In(101) deposited on RbErS₂(10-14) / ML-r2SCAN+rVV10 with HSE06 band edges (remark: this method failed a lab check; 4f levels left out) / ΦBn 0.92 eV
orthorhombic ScGa₃S₆ (space group Pmn2₁) / ML-r2SCAN+rVV10 / predicted band gap 2.27 eV